In place of calculations or measurements, all entries below give a machine-learned model's estimate of what the named method would yield. Some random noise has been added.

Checked the estimated r2SCAN+rVV10 work of adhesion (energy per area to part the interface into relaxed surfaces, leaving the impurity where the energy is lower) for an overlayer of CoAl(110) on TiC(001) with an amount of boron equivalent to 2/3 ML at the buried interface (remark: this method has passed no lab check, and failed one on pairs that react) and got 3.9 J/m^2.
For the binding energy (positive if they attract) (between neutral defects) for Zn on Si's site next to interstitial Au in zinc-blende SiGe (F-43m, an ordered alloy), the estimated HSE value is 1.5 eV.
Applied to interstitial W paired with C on a lattice site in Ge, estimated HSE gives the pairing energy (neutral defects, > 0 is attractive) as 1.6 eV.
The short answer is that the estimated r²SCAN work of adhesion (energy per area to part the interface into relaxed surfaces, leaving the impurity where the energy is lower) for Pt3Sn(111) on MgF2(101) with 0.19 ML of hydrogen where the two meet (remark: not checked against measurements) is 0.1 J/m^2.
Result for an interface holding 9.0 atoms/nm² of oxygen between Ir(111) and ZnTiO3(0001) (remark: not checked against measurements), estimated r²SCAN level, relaxed separation energy per unit area: 0.43 J/m^2.
What does estimated r²SCAN give for the segregation energy (negative when the best interface site is more stable than a site inside the semiconductor) of the sulfur interstitial at the interface between Hf3Si2 and Si(111) (remark: an idealized interface)? about -2.4 eV.
The interfacial segregation energy (energy at the preferred interface site, taking the semiconductor interior as zero) that estimated r²SCAN assigns to one manganese atom in an interstitial position at an interface site in the AuSn/Si(110) stack (remark: an idealized interface) is about -1.0 eV.
Question: For a single iron interstitial at the junction of La2Ni3 and Si(110) (remark: an idealized interface), what is the segregation energy per atom (most stable interface position minus a position inside the semiconductor) in estimated r²SCAN? Answer: -2.0 eV.
If estimated HSE is used for the defect in Si made by adding the molybdenum interstitial to a complex of one vacancy and four Te on adjoining lattice sites, the resulting interstitial binding energy (relative to the existing neutral cluster and a distant neutral interstitial, positive if bound) is about 0.43 eV.
The estimated r2SCAN+rVV10 functional places the film-substrate work of separation (including relaxation, with the impurity remaining on the surface where it is more stable) for Na(110) on Sc2O3(110) with 8.8 chlorine atoms per square nanometre where the two meet (remark: this method failed a lab check: a work of adhesion's change between two substrates) at about 0.6 J/m^2.
Checked the estimated r²SCAN dopant segregation energy (positive if the dopant prefers the semiconductor interior to every interface site) for an interface between HfW2 and Ge(100) containing substitutional sulfur on the Ge site (remark: an idealized interface) and got -3.4 eV.
Density functional theory with estimated r²SCAN puts the bulk-to-interface segregation energy for an interface between Hf5Si3 and Si(111) containing the In_Si substitutional defect (remark: an idealized interface) at about -1.13 eV.
Note that the estimated r2SCAN+rVV10 work of separation (relaxed separated slabs minus the joined interface, per unit area, with the impurity on its preferred side) for B-terminated ScB2(0001) coated with CoAl(110), with sulfur at 14.1 atoms per nm² at the boundary (remark: this method has passed no lab check, and failed one on pairs that react) is about 2.5 J/m^2.
The estimated HSE number for the trapping energy (energy released when the neutral cluster binds one more neutral interstitial) of an interstitial oxygen atom added to a single Al2V defect in silicon is 2.5 eV.
The table lists the estimated r²SCAN separation energy per unit area (after relaxation, impurity kept on the side that minimizes the energy) for Bi(0001) in contact with Sc-terminated ScB2(0001) across an interface containing hydrogen impurities at 4.5e14 cm⁻² (remark: not checked against measurements) as 0.9 J/m^2.
The bulk-to-interface transfer energy (dopant energy at the best interface site minus that in the semiconductor) obtained with estimated r²SCAN for the niobium interstitial at the Sc3Si5/Si(100) interface (remark: an idealized interface) is -1.67 eV.
